## AlS<sub>2</sub> (P2<sub>1</sub>/c)
ML-r2SCAN results
electron effective mass: 0.6 electron masses